Estimates for ideal, clean interfaces

crystal, theory, remark, result
P3121 GaAsO4(0001) on R-3c Ga2O3(0001), ML-estimated r2SCAN+rVV10, -, ideal work of separation (W_sep) 2.4 J/m²
tetragonal TiGa3(112) deposited on C15 LuIr2(100), ML-estimated r2SCAN+rVV10, -, ideal work of separation (W_sep) 4.1 J/m²
β-W(110) deposited on cubic Ta3Al2C(110), ML-estimated r2SCAN+rVV10, -, ideal work of separation (W_sep) 5.5 J/m²
Pt(111)/RuSi(110) stack, ML-estimated r2SCAN+rVV10, "this method has passed no lab check, and failed one on pairs that react", separation work 4 J/m²
Pm-3m TmIn3(100) on P4/mcc TaTe4(110), ML-estimated r2SCAN+rVV10, -, ideal work of separation (W_sep) 1.2 J/m²
C15 LuIr2(100) deposited on cubic LiCl(100), ML-estimated r2SCAN+rVV10, this method failed a lab check: work of separation, ideal work of separation (W_sep) 0.6 J/m²
Cu(111)/ReB2(10−10) stack, ML-estimated r2SCAN+rVV10, "this method has passed no lab check, and failed one on pairs that react", separation work 3.9 J/m²
orthorhombic LaCrO3(001) deposited on cubic CuCl(110), ML-estimated r2SCAN+rVV10, -, ideal work of separation (W_sep) 0.7 J/m²
cubic Ir(110) deposited on cubic V3Ge(110), ML-estimated r2SCAN+rVV10, -, ideal work of separation (W_sep) 7.6 J/m²
tetragonal TiAl3(001) deposited on tetragonal MgSiAs2(001), ML-estimated r2SCAN+rVV10, this method failed a lab check: work of separation, ideal work of separation (W_sep) 2.2 J/m²
Na(110) on TaN-ended Ta2N(−12−11) (ε-Fe2N structure), ML-estimated r2SCAN+rVV10, "this method has passed no lab check, and failed one on pairs that react", separation work 1.2 J/m²
chalcopyrite CuAlTe2(110) deposited on rhombohedral CuAlO2(01-12), ML-estimated r2SCAN+rVV10, -, ideal work of separation (W_sep) 0.8 J/m²
Ti(0001)/Al-ended AlB2(0001) stack, ML-estimated r2SCAN+rVV10, "this method has passed no lab check, and failed one on pairs that react", separation work 4.2 J/m²
scheelite-type CaZnF4(112) deposited on cubic PbS(111), ML-estimated r2SCAN+rVV10, -, ideal work of separation (W_sep) 0.3 J/m²
fcc Ni(111) deposited on orthorhombic V3B4(001), ML-estimated r2SCAN+rVV10, -, ideal work of separation (W_sep) 5 J/m²
monoclinic HfZrO4(001) [ferroelectric hafnia (100)] deposited on monoclinic HfSe3(001), ML-estimated r2SCAN+rVV10, -, ideal work of separation (W_sep) 0.5 J/m²
cubic NiAl(110) deposited on cubic Ge(110), ML-estimated r2SCAN+rVV10, this method failed a lab check: work of separation, ideal work of separation (W_sep) 2.1 J/m²
cubic Co2MnGa(100) deposited on fcc Ag(110), ML-estimated r2SCAN+rVV10, -, ideal work of separation (W_sep) 2.9 J/m²
P6/mmm YCu5(11-21) on F-43m CdTe(110), ML-estimated r2SCAN+rVV10, this method failed a lab check: work of separation, ideal work of separation (W_sep) 1.4 J/m²
Fm-3m Ir(111) on P6/mmm YSi2(11-20), ML-estimated r2SCAN+rVV10, -, ideal work of separation (W_sep) 4 J/m²
tetragonal BaTiO3(210) deposited on rhombohedral TlBiTe2(0001), ML-estimated r2SCAN+rVV10, -, ideal work of separation (W_sep) 0.5 J/m²
orthorhombic ScAlN2(100) [wurtzite (11-20)] deposited on aragonite-type LaBO3(011), ML-estimated r2SCAN+rVV10, -, ideal work of separation (W_sep) 1.6 J/m²
cubic AuZn(110) deposited on hexagonal LiO(10-10), ML-estimated r2SCAN+rVV10, this method failed a lab check: work of separation, ideal work of separation (W_sep) 1.3 J/m²
P42/mnm TiO2(101) on I4/mmm KAgO(110), ML-estimated r2SCAN+rVV10, -, ideal work of separation (W_sep) 0.8 J/m²